Machine-learning estimates, not calculations

Compound & Symmetry & Case & Theory & Remark & Result \\
\hline
β-gallium oxide & C2/m, No. 12 & substitutional Al on the Ga site adjacent to substitutional N on the O site & ML-predicted HSE06 & shallow levels aren't counted & transition level ε(4+/3+) measured down from the CBM 3.35 eV \\
alpha-Al2O3 & R-3c & Be on Al's site next to N on O's site & ML-predicted HSE06 & shallow levels aren't counted & transition level ε(-/2-) measured down from the CBM 4.21 eV \\
monoclinic ZrO2 & P21/c & Fe on Zr's site next to interstitial Cu & ML-predicted HSE06 & shallow levels aren't counted & transition level ε(+/0) measured down from the CBM 2.58 eV \\
bixbyite indium oxide & - & substitutional Be on the In site adjacent to substitutional Be on the In site & surrogate HSE06 & shallow levels aren't counted & transition level ε(-/2-) measured down from the CBM 0.79 eV \\
tetragonal hafnium silicate & I4$_1$/amd, No. 141 & substitutional Fe on the Hf site adjacent to substitutional Sn on the Si site & ML-HSE06 & shallow levels aren't counted & transition level ε(0/-) measured down from the CBM 5.65 eV \\
4H-silicon carbide & - & substitutional P on the C site adjacent to substitutional Pt on the Si site & ML-HSE06 & shallow levels aren't counted & transition level ε(+/0) measured down from the CBM 2.21 eV \\
beta-silicon nitride & P6$_3$/m, No. 176 & substitutional Be on the Si site adjacent to a Si monovacancy & surrogate HSE06 & shallow levels aren't counted & transition level ε(5-/6-) measured down from the CBM 1.51 eV \\
wurtzite GaN & P63mc & Cd on Ga's site next to interstitial N & ML-estimated HSE06 & shallow levels aren't counted & transition level ε(+/0) measured down from the CBM 2.24 eV \\